# Learned estimates of DFT results (not first-principles results)

We ran ML-r2SCAN on potassium tetracyanopalladate (K<sub>2</sub>Pd(CN)<sub>4</sub>) [P-1] and found that its static dielectric constant is 4.56.

We ran ML-r2SCAN+rVV10 with HSE06 band edges on Pnma CaMnO3(010) on P-3c1 Mg4Ta2O9(0001) and found that its barrier height for holes going from the film to the substrate is 0.28 eV.

When NaMg2Al3Te7 [I-4] is calculated with ML-r2SCAN, the static dielectric constant is 8.2.

When a Ga atom occupying an Al lattice site (Ga<sub>Al</sub>) in chalcopyrite copper aluminum telluride is calculated with ML-HSE06 (remark: further charges may be stable), the charge-state transition level (+/0) referenced to the VBM is 0.01 eV.

We ran ML-r2SCAN+rVV10 on 72.6SiO<sub>2</sub>-17.2Al<sub>2</sub>O<sub>3</sub>-10.2Na<sub>2</sub>O glass (mol%) (remark: a learned potential made the glass) and found that its modulus of elasticity is 68 GPa.

When a trigonal MgCl<sub>2</sub>(0001)/monoclinic HfS<sub>3</sub>(001) stack, coincidence cell 2 is calculated with ML-r2SCAN+rVV10 (remark: this method failed a lab check), the work of separation is 0.21 J/m².

When LiAg3 [Cmmm] is calculated with ML-r2SCAN, the shear modulus of elasticity is 24.4 GPa.

When Al<sub>2</sub>GaAsP<sub>2</sub> [I-4m2] is calculated with ML-r2SCAN+rVV10, the shear modulus of elasticity is 50 GPa.

We ran ML-r2SCAN on the (10-11) surface of palladium monotelluride (PdTe) [P6<sub>3</sub>/mmc] and found that its γ<sub>surf</sub> is 0.42 J/m².

We ran ML-r2SCAN+rVV10 with HSE06 band edges on monolayer InSe on Ru(10-11) (remark: this method failed a lab check) and found that its electron injection barrier is 0.98 eV.

When the (0001) surface of CuC<sub>5</sub> [P-3m1] is calculated with ML-r2SCAN, the γ<sub>surf</sub> is 0.13 J/m².

We ran ML-r2SCAN+rVV10 with HSE06 band edges on rhombohedral KNdTe<sub>2</sub>(0001) covered by cubic NiSi<sub>2</sub>(111) (remark: this method failed a lab check; 4f levels left out) and found that its electron injection barrier is 1.79 eV.